These calculated values have been blurred a little, so none is exact

{"compound": "monoclinic HfO2", "space_group": "P21/c", "system": "Mg on Hf's site next to interstitial F", "method": "approximate DFT-HSE06", "remark": "Mg_Hf–F_i(-1) can rearrange into a lower defect; Mg_Hf–F_i can rearrange into a lower defect; F_i can rearrange into a lower defect", "binding energy (positive if they attract) (Mg_Hf(0) + F_i(-1) → Mg_Hf–F_i(-1)) [eV]": 1.59}
{"compound": "ordered Hf0.5Zr0.5O2", "space_group": "Pc, No. 7", "system": "Mg_Hf–Sc_Hf pair, ordered alloy structure", "method": "approximate DFT-HSE06", "remark": "the host may rearrange around Mg_Hf–Sc_Hf(+1); the host may rearrange around Mg_Hf(+1); a lower state of Mg_Hf(+1) may be missing", "binding energy (positive if they attract) (Mg_Hf(+1) + Sc_Hf(0) → Mg_Hf–Sc_Hf(+1)) [eV]": 0.81}
{"compound": "α-Al2O3", "space_group": "R-3c, No. 167", "system": "C_O–Cu_i pair", "method": "approximate DFT-HSE06", "remark": "C_O–Cu_i(+4) may not be converged; the host may rearrange around C_O–Cu_i(+3); a level of C_O–Cu_i may be missing", "transition level below conduction band (+4/+3) [eV]": 5.89}
{"compound": "In2O3", "space_group": "Ia-3", "system": "Pd migration by the interstitial mechanism, bixbyite, charge +2, unpaired electrons: 2", "method": "approximate DFT-HSE06", "remark": "The lowest form's or the saddle's largest moves, in the smaller cell and then in HSE06, add up to over 0.8 Å, so HSE06's value is less sure; If the spin changes on the way, to 0 unpaired electrons, the barrier in r2SCAN could be as low as 1.35 eV; If the spin changes on the way, to 0 unpaired electrons, the barrier in HSE06 could be as low as 1.25 eV", "migration barrier (in all three dimensions) [eV]": 1.77}
{"compound": "InGaZnO4", "space_group": "P2/m", "system": "Li on Zn's site next to Si on Ga's site, an ordered alloy", "method": "approximate DFT-HSE06", "binding energy (positive if they attract) (Li_Zn(0) + Si_Ga(+1) → Li_Zn–Si_Ga(+1)) [eV]": -0.17}
{"compound": "GaN", "system": "Be_Ga–V_Ga pair", "method": "approximate DFT-HSE06", "remark": "Be_Ga–v_Ga can rearrange into a lower defect", "binding energy (positive if they attract) (Be_Ga(-1) + v_Ga(-2) → Be_Ga–v_Ga(-3)) [eV]": -0.12}
{"compound": "β-Ga2O3", "space_group": "C2/m, No. 12", "system": "Be_Ga–Ca_Ga pair", "method": "approximate DFT-HSE06", "binding energy (positive if they attract) (Be_Ga(-1) + Ca_Ga(-1) → Be_Ga–Ca_Ga(-2)) [eV]": -0.25}
{"compound": "4H-SiC", "space_group": "P63mc", "system": "Si on C's site next to interstitial C", "method": "approximate DFT-HSE06", "binding energy (positive if they attract) (Si_C(0) + C_i(0) → Si_C–C_i(0)) [eV]": 0.87}